Crystal	Functional	Remark	Conduction band offset Ec(second layer) − Ec(first layer) [eV]
β-Al0.5In0.5GaO3/β-Al0.75Ga1.25O3, (010) orientation, at the in-plane lattice constant of β-Al1.5In0.5O3	an ML model of a dielectric-dependent hybrid + spin-orbit coupling	this method failed a lab check	0.9
SrHf0.5Ti0.5O3/CaZrO3, (001) orientation, at the in-plane lattice constant of AgNbO3	an ML model of a dielectric-dependent hybrid + spin-orbit coupling	this method failed a lab check	1.2
SrSnO3/KTaO3, (001) orientation, at the in-plane lattice constant of NaNbO3	an ML model of a dielectric-dependent hybrid + spin-orbit coupling	this method failed a lab check	-0.6
β-Ga2O3/β-Al1.25Ga0.75O3, (001) orientation, at the in-plane lattice constant of β-Al1.25Ga0.75O3	an ML model of a dielectric-dependent hybrid + spin-orbit coupling	this method failed a lab check	1.2
β-Ga2O3/β-Al1.25In0.5Ga0.25O3, (001) orientation, at the in-plane lattice constant of β-Al0.25Ga1.75O3	an ML model of a dielectric-dependent hybrid + spin-orbit coupling	this method failed a lab check	0.4
La0.5Bi0.5ScO3/Ba0.5Pb0.5Sn0.25Ti0.75O3 on SrTiO3(001)	an ML model of a dielectric-dependent hybrid + spin-orbit coupling	this method failed a lab check	-1.3
β-AlIn0.5Ga0.5O3/β-AlGaO3 on β-Ga2O3(010)	an ML model of a dielectric-dependent hybrid + spin-orbit coupling	this method failed a lab check	1.1
LaSc0.75Y0.25O3/K0.5Ag0.5TaO3, (001) orientation, at the in-plane lattice constant of LaScO3	an ML model of a dielectric-dependent hybrid + spin-orbit coupling	this method failed a lab check	-2.5
NaSbO3/SrSnO3, (001) orientation, at the in-plane lattice constant of SrTiO3	an ML model of a dielectric-dependent hybrid + spin-orbit coupling	this method failed a lab check	1.5
β-Al0.5In0.25Ga1.25O3/β-AlIn0.25Ga0.75O3, (010) orientation, at the in-plane lattice constant of β-Al0.75Ga1.25O3	an ML model of a dielectric-dependent hybrid + spin-orbit coupling	this method failed a lab check	0.4
β-Al0.25In0.5Ga1.25O3/β-Al0.75In0.25GaO3, (010) orientation, at the in-plane lattice constant of β-Al0.5Ga1.5O3	an ML model of a dielectric-dependent hybrid + spin-orbit coupling	this method failed a lab check	0.9
β-AlGaO3/β-AlIn0.25Ga0.75O3, (010) orientation, at the in-plane lattice constant of β-Al0.5In0.25Ga1.25O3	an ML model of a dielectric-dependent hybrid + spin-orbit coupling	this method failed a lab check	-0.5
β-Al0.5Ga1.5O3/β-Al1.25In0.5Ga0.25O3, (010) orientation, at the in-plane lattice constant of β-In0.25Ga1.75O3	an ML model of a dielectric-dependent hybrid + spin-orbit coupling	this method failed a lab check	0.0
PbZrO3/Ba0.5Sr0.5TiO3, (001) orientation, at the in-plane lattice constant of AgNbO3	an ML model of a dielectric-dependent hybrid + spin-orbit coupling	this method failed a lab check	-0.6
β-AlGaO3/β-In0.25Ga1.75O3, (−201) orientation, at the in-plane lattice constant of β-Al0.25Ga1.75O3	an ML model of a dielectric-dependent hybrid + spin-orbit coupling	this method failed a lab check	-0.9
KTaO3/Ba0.5Sr0.5TiO3 on GdScO3(001)	an ML model of a dielectric-dependent hybrid + spin-orbit coupling	this method failed a lab check	-0.1
β-Al0.75In0.25GaO3/β-Al0.75Ga1.25O3, (001) orientation, at the in-plane lattice constant of β-Al0.75Ga1.25O3	an ML model of a dielectric-dependent hybrid + spin-orbit coupling	this method failed a lab check	0.3
AgNbO3/Y0.5Bi0.5Al0.25Lu0.75O3, (001) orientation, at the in-plane lattice constant of KTaO3	an ML model of a dielectric-dependent hybrid + spin-orbit coupling	this method failed a lab check	2.2
CaZr0.5Ge0.5O3/LaInO3 on LaInO3(001)	an ML model of a dielectric-dependent hybrid + spin-orbit coupling	this method failed a lab check	-0.5
NaSbO3/Ba0.5Sr0.5HfO3 on YGa0.25Lu0.75O3(001)	an ML model of a dielectric-dependent hybrid + spin-orbit coupling	this method failed a lab check	3.3
PbHfO3/BaHf0.75Ti0.25O3, (001) orientation, at the in-plane lattice constant of SrHfO3	an ML model of a dielectric-dependent hybrid + spin-orbit coupling	this method failed a lab check	0.0
BiScO3/Ba0.5Sr0.5GeO3, (001) orientation, at the in-plane lattice constant of LaGa0.75Sc0.25O3	an ML model of a dielectric-dependent hybrid + spin-orbit coupling	this method failed a lab check	-2.6
BaZrO3/Sr0.5Pb0.5HfO3, (001) orientation, at the in-plane lattice constant of KTaO3	an ML model of a dielectric-dependent hybrid + spin-orbit coupling	this method failed a lab check	-0.2
YLuO3/CaZrO3 on LSAT(001)	an ML model of a dielectric-dependent hybrid + spin-orbit coupling	this method failed a lab check	-1.2